Approximate values from a learned model for real and hypothetical materials (not simulated directly).

We ran ML-r²SCAN+rVV10 with HSE06 band edges on the R-3c InBO3(10-14)/Fm-3m CaS(100) heterojunction, coincidence cell 2 and found that its band offset VBM(film) − VBM(substrate) is -2.1 eV. We ran ML-r²SCAN with HSE06 band edges on a Ba_Rb center in Ag3RbS2 [#12] (remark: further charges may be stable) and found that its ε(+/0) − E_v is 1.1 eV.